About these data: all values are estimated by a machine-learned model of the named method and are neither calculated nor measured. Some random noise has been added.

Next is germanium containing an extra Cl atom between lattice sites attached to a vacancy decorated with three Mg on adjacent substitutional sites, where ML-estimated HSE06 puts the incremental binding energy (separate cluster and interstitial minus the combined complex, all neutral) at about 4.50 eV.
In this work, the pairing energy (isolated neutral defects minus neutral pair, positive if bound) for N on the P sublattice as a nearest neighbour of the Pt_i defect in InP (F-43m) at the ML-estimated HSE06 level is about 0.89 eV.
For the Cr(110)/rock salt-type VN(110) interface with Mn impurities at 1.1e15 cm⁻² (remark: this method has passed no lab check, and failed one on pairs that react), ML-estimated r2SCAN+rVV10 gives the separation energy per unit area (after relaxation, impurity kept on the side that minimizes the energy) as 4.1 J/m2.
The minimum segregation energy (interface minus semiconductor interior, at the most favourable site) that ML-estimated r2SCAN assigns to C at an interstitial site at the interface between Cr and Ge(001) (remark: an idealized interface) is about -3.9 eV.
According to ML-estimated r2SCAN, the interface segregation energy (referenced to the dopant inside the semiconductor, negative if the best interface site attracts it) for Os on Si(110) with the Co_i defect at the interface (remark: an idealized interface) equals -2.15 eV.
The ML-estimated r2SCAN value of the energy of segregation (dopant at the optimal interface site minus dopant in the semiconductor) for a single C atom replacing Ge where Pt meets Ge(110) (remark: an idealized interface) is about -1.2 eV.
The entry for HfGe on Si(111) with one Au atom in an interstitial position at the interface (remark: an idealized interface) records the ML-estimated r2SCAN dopant segregation energy (positive if the dopant prefers the semiconductor interior to every interface site) as -2.35 eV.
